Estimates for ideal, clean interfaces

trigonal MgAl2C2(0001) grown on hexagonal Si3N4(11-20) was studied in ML-estimated r2SCAN+rVV10, where its interface separation energy equals 1.5 J/m2. orthorhombic Hf3AlN(001) grown on α-BiTaO4(010) was studied in ML-estimated r2SCAN+rVV10 (remark: this method failed a lab check: work of separation), where its interface separation energy equals 1.96 J/m2. the diamond-structured C(110)/Ni(001) interface was studied in ML-estimated r2SCAN+rVV10 (remark: this method failed its lab check), where its work of interfacial separation per unit area equals 4.67 J/m2. bcc Li(110) grown on cubic TaC(100) was studied in ML-estimated r2SCAN+rVV10, where its interface separation energy equals 1.76 J/m2. Within ML-estimated r2SCAN+rVV10, trigonal Ni2In3(0001) grown on rhombohedral HgIn(01-12) is found to have an interface separation energy of 1.58 J/m2. Within ML-estimated r2SCAN+rVV10, C15 NdMg2(111) grown on hexagonal Ru(0001) is found to have an interface separation energy of 3.49 J/m2. Pm-3m YbPd(110) on P-31m Ta2N(10-10) was studied in ML-estimated r2SCAN+rVV10, where its interface separation energy equals 2.68 J/m2. Within ML-estimated r2SCAN+rVV10, fcc Au(111) grown on cubic CuBr(111)A (remark: this method failed a lab check: work of separation) is found to have an interface separation energy of 1.13 J/m2. Within ML-estimated r2SCAN+rVV10, AlB2-type YbSi2(11-20) grown on cubic SrS(100) (remark: this method failed a lab check: work of separation) is found to have an interface separation energy of 0.76 J/m2. WC-type ZrTe(10-10) grown on cubic PbSe(110) was studied in ML-estimated r2SCAN+rVV10 (remark: this method failed a lab check: work of separation), where its interface separation energy equals 0.42 J/m2. Within ML-estimated r2SCAN+rVV10, tetragonal CrO2(110) grown on orthorhombic BaAu2P4(011) (remark: this method failed a lab check: work of separation) is found to have an interface separation energy of 1.28 J/m2. Within ML-estimated r2SCAN+rVV10, Pnnm OsP2(010) on P42/mnm SnO2(100) is found to have an interface separation energy of 1.67 J/m2. Within ML-estimated r2SCAN+rVV10, orthorhombic HfSi(001) grown on WC-type MoP(10-10) is found to have an interface separation energy of 2.61 J/m2. the VB(111)/Ta(110) interface was studied in ML-estimated r2SCAN+rVV10 (remark: this method has passed no lab check, and failed one on pairs that react), where its work of interfacial separation per unit area equals 5.08 J/m2. rhombohedral PdCoO2(0001) grown on tetragonal BaZrN2(001) was studied in ML-estimated r2SCAN+rVV10 (remark: this method failed a lab check: work of separation), where its interface separation energy equals 2.41 J/m2. antifluorite Ir2P(111) grown on cubic YB6(111) was studied in ML-estimated r2SCAN+rVV10, where its interface separation energy equals 2.76 J/m2.